Estimated by a model fitted to DFT

| crystal | space group | case | method | remark | result |
|---|---|---|---|---|---|
| zinc-blende InP | - | As substituting for In next to substitutional C on the In sublattice | surrogate HSE06 | shallow levels aren't counted | +3/+2 level relative to the VBM 0.32 eV |
| zinc-blende GaAs | - | nearest-neighbor pair of substitutional Re on the Ga sublattice and O at an As site | ML-predicted HSE06 | shallow levels aren't counted | position of the +1/0 level above the VBM 0.91 eV |
| monoclinic HfO2 | - | H at an interstitial site in the first coordination shell of an extra Cu atom between lattice sites | ML-estimated HSE06 | shallow levels aren't counted | transition level above valence band (+2/0) 3.64 eV |
| α-quartz GeO2 | P3121 | nearest-neighbor pair of a lithium interstitial and magnesium replacing a germanium atom | surrogate HSE06 | shallow levels aren't counted | transition level above valence band (0/-1) 2.09 eV |
| 2H-AlN | - | Ga on N's site next to Sn on Al's site | surrogate HSE06 | shallow levels aren't counted | transition level above valence band (+3/+2) 0.97 eV |
| rutile SnO2 | - | single Nb atom replacing Sn and C substituting for Sn side by side | ML-estimated HSE06 | shallow levels aren't counted | position of the +2/+1 level above the VBM 0.32 eV |
| wurtzite ZnO | - | Ga on Zn's site next to interstitial Zn | ML-HSE06 | shallow levels aren't counted | ε(+3/+1) referenced to the valence band edge 2.27 eV |
| β-Si3N4 | - | Be on Si's site next to Hf on Si's site | surrogate HSE06 | shallow levels aren't counted | energy of the 0/-1 transition above the valence band top 0.86 eV |
| α-Al2O3 | - | complex of Fe at an Al site and interstitial Na | ML-predicted HSE06 | shallow levels aren't counted | -1/-2 level, VBM-referenced 8.03 eV |
| tetragonal SrTiO3 | - | Cl on O's site next to Y on Ti's site | ML-predicted HSE06 | shallow levels aren't counted | +1/0 level, VBM-referenced 0.49 eV |
| 4H-SiC | - | Cl_Si substitution next to an extra, interstitial O atom | ML-HSE06 | shallow levels aren't counted | position of the -1/-2 level above the VBM 3.12 eV |
| monoclinic ZrO2 | P21/c | Cu on Zr's site next to Ge on Zr's site | estimated HSE06 | shallow levels aren't counted | 0/-1 thermodynamic level (from VBM) 0.98 eV |
| Hf0.5Zr0.5O2 in hafnia's polar orthorhombic form, with Hf and Zr in alternate (001) planes | - | complex of Sc replacing a Hf atom and an extra, interstitial Li atom | ML-predicted HSE06 | shallow levels aren't counted | energy of the 0/-2 transition above the valence band top 5.44 eV |
| c-Si | - | Ag substituting for Si next to substitutional S on the Si site | ML-predicted HSE06 | shallow levels aren't counted | +2/+1 level relative to the VBM 0.02 eV |
| CaF2 | Fm-3m | vacancy of F next to interstitial Mn | ML-predicted HSE06 | shallow levels aren't counted | +5/+4 charge-state transition energy above the VBM 0.88 eV |
| bixbyite In2O3 | - | Ge at an In site paired with substitutional Se on the O sublattice | ML-estimated HSE06 | shallow levels aren't counted | ε(+5/+3) − E_V 0.44 eV |
| wurtzite BeO | P63mc | Sc-on-Be substitution as a nearest neighbour of the Sc_Be substitutional defect | estimated HSE06 | shallow levels aren't counted | 0/-1 charge-state transition energy above the VBM 8.22 eV |
| MgO | Fm-3m | single Zr atom replacing Mg in the first coordination shell of Be occupying one Mg site | estimated HSE06 | shallow levels aren't counted | +1/0 ionization level above the VBM 5.26 eV |
| cubic Y2O3 | - | first-neighbour pair formed by Ta substituting for Y and one Ag atom in place of a host Y atom | ML-predicted HSE06 | shallow levels aren't counted | transition level above valence band (-1/-2) 5.3 eV |
| wurtzite GaN | - | extra, interstitial N atom beside Cu on the Ga site | surrogate HSE06 | shallow levels aren't counted | position of the +1/0 level above the VBM 1.19 eV |
| hexagonal La2O3 | - | complex of carbon substituting for lanthanum and titanium replacing a lanthanum atom | ML-HSE06 | shallow levels aren't counted | transition level for -4/-5 relative to the VBM 4.58 eV |
| α-quartz SiO2 | P3221 | Be_Si-O_i pair | surrogate HSE06 | shallow levels aren't counted | transition level for +1/0 relative to the VBM 1.15 eV |
| β-Ga2O3 | - | complex of Cd substituting for Ga and substitutional Na on the Ga sublattice | ML-predicted HSE06 | shallow levels aren't counted | location of ε(0/-1) above the valence band edge 1.2 eV |
| cubic BN | - | Sb atom occupying a B site next to W replacing a B atom | ML-HSE06 | shallow levels aren't counted | +3/+2 thermodynamic level (from VBM) 2.56 eV |